Surrogate-model predictions for possibly hypothetical materials (not simulated directly):

According to ML-r2SCAN, the (10-1) surface of Mg2ZnS3 (Cc) has an E_vac − E_VBM of 6.63 eV.
At the ML-r2SCAN level, the (001) orthorhombic Al4Fe12Ge6Mo3 surface (Immm) shows an E_vac − EF of 4.47 eV.
According to ML-G0W0 with spin-orbit coupling, orthorhombic HfTiAs4O14 (Pnnm) has an estimated VBM–CBM gap of 5.56 eV.
According to ML-r2SCAN, amorphous Si87Bi13 oxynitride with 40% N (remark: a learned potential made the glass) has an εs of 7.46.
According to ML-r2SCAN, the (01-14) surface of La2YS3 (P-3m1) has an E_vac − EF of 2.12 eV.
According to ML-r2SCAN, orthorhombic ScFe3Co2Rh2 (Cmm2) has a bulk modulus B0 of 172 GPa.
At the ML-r2SCAN+rVV10 with HSE06 band edges level, hexagonal InGaO3 (11-20) on a cubic GeTe (110) substrate, fit 2 shows a valence-band edge of InGaO3 above that of GeTe of -3.51 eV.
At the ML model of the study of a defect (r2SCAN+rVV10, against HSE06's band edges) level, an interstitial H atom (H_{i}) in rhombohedral HgGaSbTe (R3m) (remark: further charges may be stable) shows a ΔHf of the defect at EF = E_VBM + Eg/2 in its most favorable growth limit of 1.41 eV.